non-crystalline Ga17.1Sn8.7W7.7O66.4 / ML-r²SCAN+rVV10 (remark: a learned potential made the glass) / energy of formation ΔEf -2.0 eV atom⁻¹
cubic Ta in Im-3m, dilute Al solute / ML-r²SCAN / solution energy referenced to the solute's elemental chemical potential -0.4 eV